ML estimates for materials that may not exist (not first-principles results):

With ML-r2SCAN meta-GGA, we obtain for full-Heusler LiRhGa₂ (211) a surface energy γ of 1.13 J/m^2.
With ML-r2SCAN with HSE06 band edges, we obtain for GaAs(001) contacted by ErAu (remark: this method failed a lab check; 4f levels left out) a barrier height ΦBn of 0.25 eV.